Estimated by a model fitted to DFT

| compound | theory | remark | work of separation [J/m²] |
|---|---|---|---|
| Ni$_{3}$Sn$_{4}$ (001) grown on ZnSe (100) | surrogate r²SCAN+rVV10 | this method failed a lab check: work of separation | 0.83 |